La-Au-Ga-Al compound LaAu₂GaAl (I4̄m2); ML-r2SCAN; elastic shear modulus 33 GPa
Ag₃P₂Au₃Se₈ (P2₁/c), point defect Auᵢ; ML-HSE06 (remark: further charges may be stable); E(+1/0) - E_VBM 1.3 eV
NaInTe2 (I4/mcm), (210) surface; ML-r2SCAN+rVV10; surface formation energy 0.4 J/m^2
Cs₂SiO₂(OH)₂ (C2/c); ML-r2SCAN; ΔH_f -2.1 eV per atom
Co-Pd compound Co₇Pd (Cm), (111̄) surface plane; ML-r2SCAN; work function φ 4.5 eV
AgOF₂ (C2), T/K = 300; ML-r2SCAN+rVV10; κ_L (isotopically pure) 1.5 W/mK
barium tin oxide (Ba₄Sn₃O₁₀) (Fmm2); ML-r2SCAN; Tr(κ_L)/3 of the isotopically pure material at room temperature (BTE, r2SCAN functional) 4 W/mK
B (P6₃/mmc), point defect Si_B; ML-r2SCAN with HSE06 band edges (remark: further charges may be stable); E(0/−1) - E_VBM 1.6 eV